All values below are estimates from a machine-learned model of what the named method would give, not calculations or measurements. Some random noise has been added.

For reference, the ML-estimated HSE06 binding energy (positive if they attract) (between neutral defects) for an O–O defect pair ($\mathrm{O_{Ge}}$–$\mathrm{O_{i}}$) in zinc-blende SiGe (alloy with ordered site occupancy) is 2.7 eV.
In the case of the defect in Si made by adding a single vanadium interstitial to a vacant site bordered by three Ga in substitutional positions, the interstitial trapping energy (energy before capture minus energy after, neutral charge states throughout) from ML-estimated HSE06 is about 2.27 eV.
If ML-estimated HSE06 is used for Br on Ge's site next to Ru on Ge's site in zinc-blende SiGe (F-43m, an ordered alloy), the resulting E$_b$ (positive = bound) for neutral defects is 1.95 eV.
If you need the binding energy of the complex (energy cost of separating the pair) for neutral defects for a palladium dopant on a silicon site complexed with a magnesium dopant on a germanium site in zinc-blende Si0.5Ge0.5 (an ordered alloy), ML-estimated HSE06 gives 1.6 eV.
The ML-estimated HSE06 prediction for the interstitial-to-cluster binding energy of the Hf_i defect trapped by the TeV cluster in diamond cubic Si (Fd-3m) (remark: all defects neutral) is 3.3 eV.
If ML-estimated HSE06 is used for an interstitial N atom held at the dopant-decorated vacancy Se4V in diamond-cubic Ge (Fd-3m), the resulting neutral-interstitial binding energy is 1.0 eV.
The short answer is that the ML-estimated HSE06 interstitial-to-cluster binding energy for the defect in diamond cubic Si (Fd-3m) made by adding an extra Zn atom between lattice sites to the N2V cluster (remark: all defects neutral) is 3.7 eV.
In the case of Ge containing the Cl_i defect attached to a dopant-vacancy complex of composition Al2V, the trap binding energy (last interstitial only, all species neutral, positive if trapped) from ML-estimated HSE06 is 3.8 eV.
Method: ML-estimated HSE06; property: E_bind for neutral defects (energy released on pairing); structure: the Ag_i-Ba_Si complex in zinc-blende SiGe (F-43m, #216, chemically ordered alloy); value: about 2.85 eV.
Based on ML-estimated HSE06, the complex binding energy (neutral defects, energy cost of separating the pair) for the complex formed by a substitutional Bi dopant and a substitutional Al dopant in diamond cubic silicon (Fd-3m) is estimated at about 2.0 eV.
